HfVPd14 [P4/mmm]; ML-DFT (r2SCAN); B<sub>0</sub> 184 GPa
RhPd<sub>5</sub>Pt<sub>4</sub>(100) surface [C2/m]; ML-DFT (r2SCAN); workfunction 5.08 eV
Si<sub>2</sub>OSe<sub>3</sub>(100) surface [P-4n2]; ML-DFT (r2SCAN); γ<sub>surf</sub> 0.28 J m⁻²
Y3Ga2Sn2 [Immm]; ML-DFT (r2SCAN); estimated energy band gap 0.00 eV
Ti<sub>2</sub>SbB(111) surface [Fm-3m]; ML-DFT-PBEsol; workfunction 4.81 eV
Ge2Te2Se [Cmc21]; ML-r2SCAN+rVV10; B<sub>0</sub> 32.4 GPa
HfH [P63/mmc], (10-10) surface; ML-RPBE; RPBE ΔE<sub>ads</sub>(*H) -0.81 eV
Ag<sub>2</sub>Sn<sub>3</sub>GeP<sub>2</sub>Se<sub>8</sub> [C222<sub>1</sub>], Sb<sub>Ge</sub> center; ML-r2SCAN with HSE06 band edges (remark: further charges may be stable); (+1/0) charge transition level above the VBM 0.80 eV
Sr<sub>9</sub>Nb<sub>6</sub>Cr<sub>2</sub>MoO<sub>27</sub> [P-3m1]; ML-r2SCAN+U+rVV10; estimated energy band gap 0.15 eV
Ni<sub>2</sub>Be<sub>3</sub>Si [R-3m]; ML-DFT-PBEsol; ρ(300 K) 11.3 micro-ohm cm
1L BiOCl supported on ZrSiSe; ML-r2SCAN+rVV10 with HSE06 band edges (remark: this method failed a lab check); n-type Schottky barrier 0.22 eV
AgTaO3/K0.5Ag0.5TaO3 on AgNbO3(001); an ML model of a dielectric-dependent hybrid + SOC (remark: this method failed a lab check); conduction band offset E<sub>c</sub>(second layer) − E<sub>c</sub>(first layer) -0.11 eV
Sr5Zn2Ga [I4/mcm], (211) surface; ML-DFT-PBEsol; workfunction 2.68 eV
TiH2 on O-terminated diamond(001); ML-DFT (r2SCAN); interface energy -5.39 J m⁻²
amorphous Sb76Y24 oxide; ML-DFT (r2SCAN) (remark: a learned potential made the glass); formation energy E<sub>f</sub> -2.17 eV/atom
Sr<sub>4</sub>Pt<sub>3</sub>Sn [Pmm2]; ML-DFT (r2SCAN); Drude plasma frequency 2.85 eV
interface between a-Sn<sub>0.8</sub>B<sub>0.2</sub>O<sub>1.38</sub>N<sub>0.35</sub> and 1L WS<sub>2</sub>; ML-r2SCAN with hybrid band edges (remark: a learned potential made the glass; this method failed a lab check); conduction band offset E<sub>c</sub>(insulator) − E<sub>c</sub>(semiconductor) -0.32 eV
HfCdHgO<sub>4</sub> [P-1]; ML-DFT (r2SCAN); B<sub>0</sub> 104 GPa
amorphous Fe50P36Hf14; ML-DFT (r2SCAN) (remark: a learned potential made the glass); ΔE<sub>f</sub> -0.39 eV/atom
ZnSe/Al0.5Ga0.5P on GaAs(001); ML-HSE06 + SOC (remark: this method failed a lab check); valence band offset E<sub>v</sub>(first layer) − E<sub>v</sub>(second layer) -0.33 eV
Al4Zn2Ga6Hg3S20 [P-1], (01-1) surface, from the bulk band edges; ML-hybrid DFT (HSE06); E<sub>vac</sub> − E<sub>VBM</sub> 7.04 eV
hexagonal perovskite Ba<sub>3</sub>MgSb<sub>2</sub>O<sub>9</sub>, W<sub>Sb</sub> center; ML-hybrid DFT (HSE06) (remark: further charges may be stable); (0/-1) charge transition level above the VBM 4.55 eV
MnCo<sub>2</sub>Si<sub>2</sub> [C2/m]; ML-DFT (r2SCAN); heat of formation -0.31 eV/atom
Sc<sub>7</sub>Cu<sub>5</sub>Si<sub>16</sub>(001) surface [I4<sub>1</sub>/amd]; ML-r2SCAN+rVV10; workfunction 4.65 eV